Surrogate-model predictions

{"formula": "P-6m2 TaN(10-10) on Pm-3m HoRh(110)", "xc": "ML-estimated r²SCAN+rVV10", "separation work [J/m²]": 2.6}
{"formula": "P4/mmm NbIr(101) on P2/c MgWO4(010)", "xc": "ML-estimated r²SCAN+rVV10", "remark": "this method failed a lab check: work of separation", "separation work [J/m²]": 1.5}
{"formula": "BeO(0001)A with a Ti2GaN(0001) overlayer", "xc": "ML-estimated r²SCAN+rVV10", "remark": "this method failed a lab check: work of separation", "separation work [J/m²]": 3.3}
{"formula": "ZnWO4(010) with an Al(111) overlayer", "xc": "ML-estimated r²SCAN+rVV10", "remark": "this method failed a lab check: work of separation", "separation work [J/m²]": 0.9}
{"formula": "Be2C(111) with a Nb2AlC(0001) overlayer", "xc": "ML-estimated r²SCAN+rVV10", "remark": "this method failed a lab check: work of separation", "separation work [J/m²]": 4.6}
{"formula": "Nb3Te4(10-10) with a Sc3InN(110) overlayer", "xc": "ML-estimated r²SCAN+rVV10", "separation work [J/m²]": 1.7}
{"formula": "LaNi2(111) with an Au(111) overlayer", "xc": "ML-estimated r²SCAN+rVV10", "separation work [J/m²]": 2.8}
{"formula": "P212121 Ag2GeO3(011) on P42/mnm ZnF2(100)", "xc": "ML-estimated r²SCAN+rVV10", "separation work [J/m²]": 0.9}
{"formula": "V2O5(001) with a RuGa2(001) overlayer", "xc": "ML-estimated r²SCAN+rVV10", "separation work [J/m²]": 1.1}
{"formula": "cubic ZnS(111)A with a Cu2CdGeS4(010) overlayer", "xc": "ML-estimated r²SCAN+rVV10", "separation work [J/m²]": 0.5}
{"formula": "RuO2(100) with a ZrGe2(021) overlayer", "xc": "ML-estimated r²SCAN+rVV10", "separation work [J/m²]": 2.5}
{"formula": "Hf(0001) bonded to YTaO4(010)", "xc": "ML-estimated r²SCAN+rVV10", "remark": "this method failed a lab check: a work of adhesion's change between two substrates", "ideal work of separation (W_sep) [J/m²]": 1.7}